Wherever a method is named below, the value is a machine-learned estimate of what it would give, not a calculation or measurement. Some random noise has been added.

When V₃Si (A15) on SiGe(110) with a substitutional zinc atom at the interface (remark: an idealized interface) is treated with surrogate r2SCAN meta-GGA, the interfacial dopant segregation energy is -1.1 eV.
The surrogate r2SCAN meta-GGA functional places the relaxed film-substrate work of separation for the Co(0001)/YOF(0001) interface with 2.7 atoms of chlorine per square nanometre (remark: not checked against measurements) at 0.1 J m⁻².
At the surrogate HSE06 hybrid DFT level, the defect binding energy (pair and separate parts all uncharged, positive means bound) for the nearest-neighbour pair of carbon substituting for Mo and the In_Te substitutional defect in ML MoTe₂ is about 2.2 eV.
This section concerns an interstitial molybdenum atom at the V₅Si₃/Ge(001) interface (remark: an idealized interface), whose interface segregation energy (referenced to the dopant inside the semiconductor, negative if the best interface site attracts it) in surrogate r2SCAN meta-GGA is -3.8 eV.
The surrogate HSE06 hybrid DFT number for the complex binding energy (neutral defects, positive means attraction) of the Ag$_{\mathrm{Ge}}$–F$_{\mathrm{Ge}}$ center in diamond-cubic germanium (Fd$\bar{3}$m) is 1.52 eV.
With exchange and correlation described by surrogate r2SCAN meta-GGA, the dopant segregation energy for an interface between PdGa and Si(110) containing hydrogen at an interstitial site (remark: an idealized interface) is -0.8 eV.
With surrogate HSE06 hybrid DFT, the cluster binding energy (isolated neutral vacancy and dopants minus the neutral cluster) for the B2N2V complex in α-germanium is about 3.9 eV.
The short answer is that the surrogate r²SCAN+rVV10 impurity-modified work of separation for the CuAu(101)-on-C49-structured TiSi₂(010) interface carrying sulfur at 2.4 atoms per nm² (remark: this method has passed no lab check, and failed one on pairs that react) is 1.5 J m⁻².
In surrogate HSE06 hybrid DFT, the vacancy-dopant cluster binding energy (amount by which the neutral cluster lies below all its isolated neutral parts) associated with a dopant-vacancy complex of composition S3SbV in diamond cubic silicon is 10.22 eV.
Surrogate HSE06 hybrid DFT puts the binding energy (positive if they attract) (between neutral defects) for Pd_Ge–H_i in zinc blende GeSi (F-43m, No. 216, atomically ordered alloy) at 1.7 eV.
If surrogate HSE06 hybrid DFT is used for the Li_Ge–Cr_i pair in diamond-cubic germanium (Fd-3m, no. 227), the resulting binding energy Eb (neutral defects, positive = bound) is 2.21 eV.
We consider a zinc-on-germanium substitution next to an aluminum interstitial in zinc blende SiGe (ordered alloy), for which the surrogate HSE06 hybrid DFT complex binding energy (neutral defects, isolated defects minus complex) is 2.0 eV.
What does surrogate r²SCAN+rVV10 give for the interfacial work of separation of the TiN(001)/quartz-structured SiO₂(0001) interface after the addition of 9.7 chlorine atoms per square nanometre (remark: this method failed a lab check: a work of adhesion's change between two substrates)? about 0.4 J m⁻².
With surrogate HSE06 hybrid DFT, the binding energy (positive if they attract) (between neutral defects) for the V_Ti-Pd_i associate in anatase (TiO2) is about 5.66 eV.
